Machine-learning estimates, not calculations

With surrogate r2SCAN, we obtain for diffusing Si interstitials in charge state 0 in ZnO in P63mc (wurtzite) a migration energy of 0.95 eV.

Calculations on interstitial Cu atoms in charge state +2 in Al2O3 (θ-phase) with ML-r2SCAN yield a migration barrier of 0.32 eV.

With ML-predicted r2SCAN, we obtain for the interstitial Fe atom [+3] in ZrO2 in P42/nmc (tetragonal) a migration barrier of 2.11 eV.

Calculations on interstitial Zr diffusion in ZnTe in F-43m (zinc-blende, charge +2) with ML-r2SCAN yield a long-range migration barrier of 1.45 eV.

With surrogate r2SCAN, we obtain for the +4 state of W_i in Ga2O3 in C2/m (β-phase) a diffusion barrier of 1.37 eV.